Output of a DFT surrogate for real and hypothetical materials (not first-principles results).

CuAgSi2 (Imm2); ML-r2SCAN; estimated band gap: 0.00 eV
MgCaTeSe (P63mc, No. 186); ML-r²SCAN+rVV10; estimated band gap: 2.39 eV
Sn23Ge8RuTe32 (Cm); ML-r2SCAN; estimated band gap: 0.06 eV
In3Cu3Ni2O (Cmcm); ML-r2SCAN; estimated band gap: 0.00 eV
Y5Sn6P4Pd12 (P63/mmc); ML-r2SCAN; estimated band gap: 0.00 eV
ordered V2Si0.6Ge0.4O5 (P1, No. 1); ML-r²SCAN+rVV10; estimated band gap: 0.54 eV
ZnIr3O3F8 (Cm); ML-r2SCAN; estimated band gap: 0.00 eV
MgSc15C8 (P3m1, No. 156); ML-r2SCAN; estimated band gap: 0.00 eV
Tl7CsI8Cl28F4 (P21, No. 4); ML-r²SCAN+rVV10; estimated band gap: 1.55 eV
WTa3NS (P4mm, No. 99); ML-r²SCAN+rVV10; estimated band gap: 0.00 eV
TlPr3N (Pm-3m, No. 221); ML-r2SCAN (remark: 4f levels left out); estimated band gap: 0.00 eV
N3SO2F (sulfuryl azide fluoride) (P212121, No. 19); ML-r²SCAN+rVV10; estimated band gap: 4.82 eV
VSbS (P-4m2, No. 115); ML-r²SCAN+rVV10; estimated band gap: 0.00 eV
Np3In5 (P-62m); ML-r2SCAN; estimated band gap: 0.00 eV
Ba3La2(CO3)5F2 (C2/m); ML-r2SCAN; estimated band gap: 4.85 eV
Ni4MnV (C2/m, No. 12); ML-r2SCAN; estimated band gap: 0.00 eV